| Compound | Symmetry | Case | Method | Remark | (+/0) level relative to the valence band maximum [eV] |
|---|---|---|---|---|---|
| CsIn5S8 | C2/m | indium on the sulfur site | ML-r2SCAN with HSE06 band edges | further charges may be stable | 2.03 |